Surrogate-model predictions

Task: estimate the ML-predicted r2SCAN+rVV10 result for ZrB12(100) (Fm-3m) deposited on ErMg(110) (Pm-3m).
Answer: work of separation W_sep 3.62 J m-2

Task: estimate the ML-predicted r2SCAN+rVV10 result for P63/mcm Zr5Si3(10-10) on Fm-3m HoS(100).
Answer: work of separation W_sep 2.09 J m-2

Task: estimate the ML-predicted r2SCAN+rVV10 result for W(111) (Im-3m) deposited on TaIr3(100) (Pm-3m).
Answer: work of separation W_sep 5.44 J m-2

Task: estimate the ML-predicted r2SCAN+rVV10 result for Pd(110) (Fm-3m) deposited on AgScSe2(0001) (P-3m1) (remark: this method failed a lab check: work of separation).
Answer: work of separation W_sep 1.96 J m-2

Q: What does ML-predicted r2SCAN+rVV10 give for Pm-3m VTc(110) on F-43m ScNiBi(110) (remark: this method failed a lab check: work of separation)?
A: The work of separation W_sep is 3.6 J m-2.

Q: What does ML-predicted r2SCAN+rVV10 give for Tc(0001) (P6_3/mmc) deposited on BaWO4(001) (I4_1/a) (remark: this method failed a lab check: work of separation)?
A: The work of separation W_sep is 1.04 J m-2.

Q: What does ML-predicted r2SCAN+rVV10 give for Fm-3m Pd(110) on Cmcm TiSi2(010)?
A: The work of separation W_sep is 4.36 J m-2.

Q: What does ML-predicted r2SCAN+rVV10 give for Ra(110) (Im-3m) deposited on HgIn(11-20) (R-3m)?
A: The work of separation W_sep is 1.44 J m-2.